Estimated by a model fitted to DFT

## SiC in F-43m, Ti migration by the interstitial mechanism, 3C, charge +2
ML-estimated HSE06 results
migration barrier: 2.28 eV